Surrogate-model predictions

orthorhombic CrB(021) on orthorhombic TiSi(210) by ML-estimated r²SCAN+rVV10 -> W$_{sep}$ 4.51 J/m^2
Fm-3m Ir2P(100) on I4/mmm TaNi2(110) by ML-estimated r²SCAN+rVV10 -> W$_{sep}$ 5.62 J/m^2
P4/mmm PdHg(101) on P42/mnm ZnF2(110) by ML-estimated r²SCAN+rVV10 (remark: this method failed a lab check: work of separation) -> W$_{sep}$ 0.54 J/m^2
cubic SrMg(100) on rhombohedral Ba$_{2}$PCl(10$\bar{1}$4) by ML-estimated r²SCAN+rVV10 (remark: this method failed a lab check: work of separation) -> W$_{sep}$ 0.74 J/m^2
P63/mmc Er(10-11) on I4/mmm Na2HgO2(001) by ML-estimated r²SCAN+rVV10 (remark: this method failed a lab check: work of separation) -> W$_{sep}$ 2.86 J/m^2
Pnma NiSi(111) on Cmcm CrB(010) by ML-estimated r²SCAN+rVV10 -> W$_{sep}$ 4.35 J/m^2
cubic CoGa(110) on cubic Rb$_{2}$Se(110) by ML-estimated r²SCAN+rVV10 (remark: this method failed a lab check: work of separation) -> W$_{sep}$ 0.63 J/m^2
tetragonal Mo$_{5}$Si$_{3}$(110) on B20 PdGa(110) by ML-estimated r²SCAN+rVV10 -> W$_{sep}$ 3.57 J/m^2
delafossite PtCoO$_{2}$(01$\bar{1}$2) on γ′-Cu$_{3}$Al(100) by ML-estimated r²SCAN+rVV10 -> W$_{sep}$ 2.46 J/m^2
orthorhombic Cs$_{2}$S$_{3}$(110) on tetragonal CsN$_{3}$(100) by ML-estimated r²SCAN+rVV10 -> W$_{sep}$ 0.31 J/m^2
cubic SrMg(111) on cubic PtAl(100) by ML-estimated r²SCAN+rVV10 -> W$_{sep}$ 2.23 J/m^2
P4/mmm MnPt(101) on C2/m TaTe2(20-1) by ML-estimated r²SCAN+rVV10 -> W$_{sep}$ 1.2 J/m^2
Pm-3m ScAl3(111) on P63/mmc TaS2(0001) by ML-estimated r²SCAN+rVV10 -> W$_{sep}$ 1.78 J/m^2
fcc Co(100) on orthorhombic PbO(100) by ML-estimated r²SCAN+rVV10 (remark: this method failed a lab check: work of separation) -> W$_{sep}$ 0.88 J/m^2
C2/m Nb2Se(001) on Pbcn W2C(010) by ML-estimated r²SCAN+rVV10 -> W$_{sep}$ 2.98 J/m^2
monoclinic Hf$_{2}$Te(001) on bcc W(110) by ML-estimated r²SCAN+rVV10 -> W$_{sep}$ 2.5 J/m^2
Pmc21 AlInN2(010) [wurtzite (10-10)] on Cmc21 Bi2GeO5(100) by ML-estimated r²SCAN+rVV10 -> W$_{sep}$ 1.49 J/m^2
Pd(001)/ZnF$_{2}$(100) interface by ML-estimated r²SCAN+rVV10 (remark: this method has passed no lab check, and failed one on pairs that react) -> W$_{sep}$ 0.61 J/m^2
Chevrel-phase Mo$_{3}$Te$_{4}$(10$\bar{1}$1) on cubic HfC(100) by ML-estimated r²SCAN+rVV10 -> W$_{sep}$ 0.74 J/m^2
Fm-3m Cu(100) on I4/mmm NbGa3(101) by ML-estimated r²SCAN+rVV10 -> W$_{sep}$ 2.97 J/m^2
monoclinic BiO$_{2}$(100) on cubic RbAu(110) by ML-estimated r²SCAN+rVV10 -> W$_{sep}$ 1.24 J/m^2
MAX-phase Ti$_{2}$GaN(0001) on cubic ZnAl$_{2}$O$_{4}$(110) by ML-estimated r²SCAN+rVV10 (remark: this method failed a lab check: work of separation) -> W$_{sep}$ 2.66 J/m^2
delafossite PtCoO$_{2}$(01$\bar{1}$2) on cubic Si(111) by ML-estimated r²SCAN+rVV10 (remark: this method failed a lab check: work of separation) -> W$_{sep}$ 2.59 J/m^2
trigonal SiTe$_{2}$(10$\bar{1}$0) on orthorhombic Cr$_{3}$C$_{2}$(001) by ML-estimated r²SCAN+rVV10 -> W$_{sep}$ 2.52 J/m^2